Estimates for ideal, clean interfaces

orthorhombic BaMgF₄ (010) on tetragonal CuInSe₂ (110) | ML-estimated r²SCAN+rVV10 | work of separation 0.5 J/m²